Learned estimates of DFT results for possibly hypothetical materials (not simulated directly).

compound & symmetry & functional & work function [eV] \\
\hline
(11$\bar{2}$0) Sr$_{4}$Al$_{6}$Zn$_{24}$Ag$_{6}$Au$_{29}$ surface & R3m, #160 & ML-r2SCAN meta-GGA & 4.21 \\
(110) Cs$_{2}$OsP$_{2}$ surface & Ibam, #72 & ML-r²SCAN+rVV10 & 1.57 \\
(10$\bar{1}$0) Y$_{6}$RhTe$_{2}$ surface & P$\bar{6}$2m, #189 & ML-r2SCAN meta-GGA & 3.06 \\
(110) ordered MnGe$_{0.5}$Sn$_{0.5}$ surface & Fm$\bar{3}$m, #225 & ML-r2SCAN meta-GGA & 4.31 \\